{"compound": "NaRhS2", "space_group": "P-3m1, #164", "system": "S_i migration, path: the easiest", "method": "ML-r2SCAN+rVV10 on a learned potential's paths", "barrier height for migration [eV]": 0.60}